Estimates, from a fitted model

For each compound: ML-estimated bulk modulus [gigapascals]; ML-estimated formation energy [eV per atom]; ML-estimated thermal conductivity k [W/mK]; ML-estimated highest phonon frequency ω_max [cm⁻¹]
Cs4Ga2Hg13S18 is 34 -0.56 0.394 394
NdO2 is 160 -3.2 4.62 704
VN₂ is 290 -0.56 33.6 853
YAlIr is 130 -0.9 15.2 321
Fe₂.₉Ru₀.₁C is 180 0.05 11.4 645
YbTiZn2ClO5 is 100 -2.7 2.98 795
Ti₀.₄Pr₀.₆B₁.₉₇ is 170 -0.75 33.6 821
AuO is 80 -0.02 8.0 594
LiSc₀.₉₉Cr₀.₀₁SiO₄ is 130 -3.3 5.1 984
LaTaAsS is 110 -1.4 4.85 316
CsIn₅Se₈ is 24 -0.77 0.80 251
V₁.₄NiP₀.₆O₆ is 100 -2.2 3.05 1113
Mo₃.₂₇Re₁.₇₃Si₃ is 260 -0.38 13.2 483
Al₂Si₀.₉₃₅O₄.₄₀₈F₁.₄H₀.₆ is 140 -3.3 6.3 1598
NaLa₃VCl₃O₆ is 64 -3.1 1.69 820
W₄O₆ is 280 -1.7 15.3 622
Rb₂Sb₂SeBr₁₂ is 12 -0.9 0.443 239
Be₄Ge₂O₇(OH)₂ is 78 -2.4 7.3 2134
In₁.₇₇Ga₀.₂₃O₃ is 180 -1.9 7.8 665
MgGe₂ is 54 -0.12 10.7 268
Fe3Ga2Si3 is 150 -0.31 5.9 488
Sn0.75Al0.25 is 54 -0.08 38.2 200
Zn₈Ni₅ [I4̄3m] is 130 -0.25 68 272
MnRh₂S₄ is 110 -0.67 5.2 377
Ti₃N₄ [I4̄3d] is 250 -1.5 8.0 722
Er2WO6 is 170 -3.3 2.82 857
K₂MgSeO₅ is 47 -1.9 1.85 906
LiV₃(RuO₃)₂ is 170 -1.9 4.45 685
Ca₂TiSnO₆ is 160 -3.0 3.29 766
CuCd₂S₃ is 67 -0.60 3.03 331
Na₂CaS₂O₁₂H₈ is 34 -1.6 1.15 2802
CaWO₃ is 180 -2.6 4.85 729